# Values estimated by a neural network for real and hypothetical materials (not first-principles results)

With ML-r²SCAN+rVV10 with HSE06 band edges, we obtain for P63mc InN(11-20) on P63/mmc WSe2(0001) a valence offset (film less substrate) of -0.33 eV.